Estimates, from a fitted model

The ML-estimated Debye temperature of MnBi3 is on the order of 117 K.

Yes — the room-temperature ML-estimated Debye temperature Θ_D of SrGePd is 217 K.

// Ta2SiAg8O11: ML-estimated Debye temperature is 213 K

Room-temperature ML-estimated Debye temperature of Tb3Y2Al6B4C6: 439 K

The room-temperature ML-estimated Debye characteristic temperature for Ir0.84Ru0.054Rh0.006Os0.1 is approximately 430 kelvin.

At ambient conditions the ML-estimated Debye θ of Bi1.9PdPb0.1 is 184 K.

> what's the room-temperature ML-estimated characteristic Debye temperature of LaNi2P1.4Ge0.6?
420 K

As for TbAuSi, its ML-estimated Debye characteristic temperature is 326 K.